Rough figures, taken from calculations and perturbed at random.

For a CoPt (101) contact on CrI$_{3}$ (0001) (remark: this method failed a lab check: a barrier's change between two metals on one substrate), the electron barrier at the approximate r2SCAN+rVV10 with HSE06 band edges level of theory is about 0.5 eV.
For a system consisting of the (H$_\text{i}$ + N$_\text{O}$) complex in ferroelectric orthorhombic HfO$_{2}$, the approximate r2SCAN binding energy (positive if they attract) (N_O(+1) + H_i(+1) → N_O–H_i(+2)) is about 0.3 eV.
Q: What is the approximate r2SCAN solute-vacancy binding energy (positive if they attract) for V$_\text{W}$-mediated Zr$_\text{W}$ diffusion in W? A: 0.21 eV.
Approximate r2SCAN+rVV10 with HSE06 band edges puts the conduction offset (film less substrate) for SrN$_{2}$O$_{6}$ (111)/Li$_{2}$Se (111) at about -2.7 eV.
